Crystal	Symmetry	Method	Young's modulus (Y) [GPa]
Hf7TiO16	P-3m1	ML-r²SCAN+D4	231
Sr16Al7InAg8	R3m	ML-r²SCAN+rVV10	40.2
CeZr6Ti16TcO48	P-1	ML-r²SCAN	208
CsReGeN₄	P-3m1	ML-r²SCAN+rVV10	57